Learned estimates of DFT results for known or invented materials (not simulated directly).

We ran ML-r2SCAN+rVV10 on Sn<sub>2</sub>Os<sub>2</sub>Se<sub>4</sub>Cl<sub>24</sub>O<sub>5</sub> in P-1, no. 2 and found that its shear modulus is 6.7 GPa.
When Cr<sub>4</sub>AgIr<sub>2</sub>Pt in P3m1, no. 156 is calculated with ML-r2SCAN, the plasma frequency is 2.93 eV.
We ran ML-r2SCAN on a neutral vacancy on the strontium sublattice in Sr<sub>8</sub>PdBi<sub>5</sub> in I-4, no. 82 (Sr-rich) and found that its defect formation energy is 2.80 eV.
We ran ML-PBEsol on GaTi<sub>3</sub>O<sub>6</sub> in Pmn2<sub>1</sub>, no. 31 and found that its phonon-limited resistivity at 300 K is 89 μΩ cm.
When the InGaAs (In content 43.75%)/Al<sub>0.25</sub>Ga<sub>0.75</sub>As<sub>0.375</sub>P<sub>0.625</sub> heterojunction on InP(001) is calculated with ML-HSE06 + spin-orbit coupling (remark: this method failed a lab check), the hole barrier from the first layer into the second is 0.09 eV.
When the NdZn(110)/Pr<sub>2</sub>O<sub>2</sub>Se(0001) contact is calculated with ML-r2SCAN+rVV10 with HSE06 band edges (remark: this method failed a lab check; 4f levels left out), the electron barrier is 0.62 eV.
We ran ML-r2SCAN with HSE06 band edges on Zr2Pd on ZnO(10-10) (remark: this method failed a lab check) and found that its electron barrier is -0.25 eV.
When Zr<sub>2</sub>OsPt in P6<sub>3</sub>/mmc, no. 194 is calculated with ML-r2SCAN, the bulk modulus is 187 GPa.
When a dilute Co solute in Ta in Im-3m is calculated with ML-r2SCAN, the heat of solution from its element is 0.29 eV.
We ran ML-r2SCAN on Sc<sub>4</sub>CrSi<sub>3</sub> in I4/mcm, no. 140 and found that its shear modulus is 63 GPa.
We ran ML-r2SCAN+rVV10 with HSE06 band edges on Fm-3m Rh(100) on P-6m2 InSe(0001) (remark: this method failed a lab check) and found that its electron barrier is 0.30 eV.
When PdIn in contact with ZnO(10-10) is calculated with ML-r2SCAN with HSE06 band edges (remark: this method failed a lab check), the electron barrier is 0.10 eV.
We ran ML-HSE06 on arsenic substituting for silver in Ag<sub>6</sub>HgAl<sub>6</sub>O<sub>13</sub> in R-3, no. 148 (remark: further charges may be stable) and found that its transition level above valence band (+1/0) is 1.51 eV.
When the (20-1) surface of GeSeS3 in C2 is calculated with ML-r2SCAN+rVV10, the surface energy is 0.16 J/m2.
When Bi2SiTe5 in P-1 is calculated with ML-r2SCAN+rVV10, the mean electron mass is 0.34 m_e.
When Fddd Ag2SO4(011) on R-3m NaErS2(0001) is calculated with ML-r2SCAN+rVV10 with HSE06 band edges (remark: 4f levels left out), the valence offset (film less substrate) is -0.55 eV.
We ran ML-r2SCAN+rVV10 with HSE06 band edges on the ferroelectric orthorhombic HfO<sub>2</sub>(210)/Rb<sub>2</sub>TeCl<sub>6</sub>(110) interface and found that its valence offset (film less substrate) is -0.38 eV.
We ran ML-HSE06 + spin-orbit coupling on the GaAsSb (Sb content 50%)/AlGaAs (Al content 93.75%) heterojunction on In<sub>0.125</sub>Ga<sub>0.875</sub>As(001) (remark: this method failed a lab check) and found that its hole barrier from the first layer into the second is 1.14 eV.
When Ca<sub>3</sub>Cr<sub>2</sub>O<sub>5</sub> in C2/m, no. 12 is calculated with ML-HSE06, the energy of formation is -2.58 eV/atom.
When the (10-4) surface of Li3Mg4Ga11C2 in P2/m is calculated with ML-r2SCAN, the work function is 3.82 eV.
We ran ML-r2SCANh on C<sub>4</sub>H<sub>4</sub>Li<sub>2</sub>O<sub>6</sub> in I4/m, no. 87 and found that its electronic permittivity is 2.29.
When MoB in contact with 4H-SiC(000-1) is calculated with ML-r2SCAN with HSE06 band edges (remark: this method failed a lab check), the electron barrier is 1.24 eV.
We ran an ML model of the study of a defect (r2SCAN+rVV10, against HSE06's band edges) on interstitial scandium in TiPtSi in F-43m, no. 216 (remark: further charges may be stable) and found that its defect's formation energy in mid-gap, under the growth that favours it is 3.41 eV.
When SrCdB<sub>2</sub>O<sub>5</sub> in C2/c, no. 15 is calculated with ML-r2SCAN, the electronic permittivity is 3.07.